{"compound": "Bi4P2S3", "space_group": "P-3m1, #164", "method": "ML-HSE06 + SOC", "hole effective mass m_h* [m0]": 0.35}
{"compound": "Be3(AsO4)2", "space_group": "C2/c, #15", "method": "ML-r²SCAN", "hole effective mass m_h* [m0]": 5.7}
{"compound": "Ag3AsO3", "space_group": "C2/m, #12", "method": "ML-r²SCAN", "hole effective mass m_h* [m0]": 0.94}
{"compound": "europium zinc lanthanum oxide EuZnLa5O10", "space_group": "P1, #1", "method": "ML-r²SCAN", "hole effective mass m_h* [m0]": 8.1}